A fitted model's guesses for known or invented materials (not simulated directly)

an ML model of the study of a defect (r²SCAN, against HSE06's band edges) run on orthorhombic Mg2InSbN4 [Pmn21], interstitial hydrogen (remark: further charges may be stable) finished: defect formation energy at mid-gap under the most favorable growth conditions = 0.31 eV
ML-r²SCAN with HSE06 band edges run on tetragonal SrSO4 [I41/a], chlorine-for-oxygen substitution, in the growth that favours it most (remark: further charges may be stable) finished: defect formation enthalpy with the Fermi energy at midgap = 2.65 eV
ML-r²SCAN with HSE06 band edges run on colemanite (CaB3O4(OH)3·H2O), vacancy on the boron sublattice, in the growth that favours it most (remark: further charges may be stable) finished: defect formation enthalpy with the Fermi energy at midgap = 2.88 eV
ML-r²SCAN+rVV10 with HSE06 band edges run on tetragonal CaGa2Se4 [P4/nbm], selenium antisite on the gallium site, in the growth that favours it most (remark: further charges may be stable) finished: defect formation enthalpy with the Fermi energy at midgap = 1.69 eV